Read every value below as a machine-learned estimate of what the stated method would give, not as a calculation or measurement. Some random noise has been added.

Estimated minimum segregation energy (interface minus semiconductor interior, at the most favourable site) for a single Pt interstitial at the boundary between Si(110) and a film of NiSi₂ (remark: an idealized interface) (ML-predicted DFT (r2SCAN)): -1.4 eV.
The predicted relaxed separation work (lower of the values for leaving the impurity on the film or on the substrate) for an overlayer of Pb(111) on Zr-ended Zr₂SnC(0001) with 7.3 Ti atoms per square nanometre at the buried interface (remark: not checked against measurements), using ML-predicted DFT (r2SCAN), is about 2.8 J/m^2.
For reference, the ML-predicted DFT (r2SCAN) relaxed work of separation for Bi(0001) bonded to W-ended WC(0001) with O impurities at 3.4e14 cm⁻² in between (remark: not checked against measurements) is about 0.80 J/m^2.
When the (F_i + Na_i) complex in diamond-cubic Ge (Fd-3m) is treated with ML-predicted hybrid DFT (HSE06), the binding energy Eb for neutral defects (positive if bound) is 1.5 eV.
The ML-predicted DFT (r2SCAN) prediction for the energy of segregation (dopant at the optimal interface site minus dopant in the semiconductor) of Ga on the Ge sublattice at the interface of ScCu₂Ga on Ge(001) (remark: an idealized interface) is -0.7 eV.
At the ML-predicted hybrid DFT (HSE06) level, the binding energy of the complex (positive means attraction) for neutral pair from neutral constituents for Si_{As}–Ptᵢ in zinc blende gallium arsenide is 1.5 eV.
For reference, the ML-predicted DFT (r2SCAN) work of separation for an overlayer of Ni(111) on β-gallia-structured Al₂O₃(100) with a sheet density of 6.1e14 F atoms per cm² at the buried interface (remark: not checked against measurements) is 0.2 J/m^2.
ML-predicted hybrid DFT (HSE06) interstitial trapping energy (energy before capture minus energy after, neutral charge states throughout) for a complex of one vacancy and one In on adjoining lattice sites in diamond cubic elemental silicon with the W_i defect attached: 2.1 eV.
At the ML-predicted r²SCAN+rVV10 level, the interfacial work of separation for Ag(001)/CaF₂(111) with an amount of Si equivalent to 1/4 ML between film and substrate (remark: this method failed a lab check: a work of adhesion's change between two substrates) is 0.6 J/m^2.
The ML-predicted hybrid DFT (HSE06) number for the complex binding energy (neutral pair from neutral constituents, energy released on pairing) of a Sn dopant on an Y site next to a N dopant on an O site (SnY–NO) in C-type Y2O3 is about 3.9 eV.
The ML-predicted DFT (r2SCAN) result for the work of separation of Tl(0001) in contact with β-gallia-structured Ga₂O₃(100) across an interface containing O at an areal density of 12.1 nm^-2 (remark: not checked against measurements) is 0.1 J/m^2.
Result for the Ni interstitial placed at the HfGe (FeB type)-on-Si(001) interface (remark: an idealized interface), ML-predicted DFT (r2SCAN) level, dopant segregation energy (best interface site relative to the semiconductor interior, negative if the interface is preferred): -2.5 eV.
ML-predicted hybrid DFT (HSE06) predicts the E<sub>bind</sub> for neutral pair from neutral constituents (positive means attraction) for an antimony–tin defect pair (Sb<sub>Si</sub>–Sn<sub>Si</sub>) in zincblende Si<sub>0.5</sub>Ge<sub>0.5</sub> (F-43m, alloy in an ordered configuration) to be 0.4 eV.
